compound & theory & remark & Young's modulus [GPa] \\
\hline
amorphous Bi$_2$O$_3$-In$_2$O$_3$-SnO$_2$ (molar ratio 32.8:23.4:43.8) & ML-r2SCAN+rVV10 & a learned potential made the glass & 74 \\
amorphous HfO$_2$-In$_2$O$_3$-ZrO$_2$-Lu$_2$O$_3$ (molar ratio 55.2:19.6:22.1:3.1) & ML-r2SCAN+rVV10 & a learned potential made the glass & 129 \\
amorphous Co$_{72}$B$_{15}$Ti$_{13}$ & ML-r2SCAN & a learned potential made the glass; the modulus is about 15% above a fully relaxed glass's & 168 \\
amorphous Lu$_2$O$_3$-P$_2$O$_5$ (molar ratio 58:42) & ML-r2SCAN+rVV10 & a learned potential made the glass & 84 \\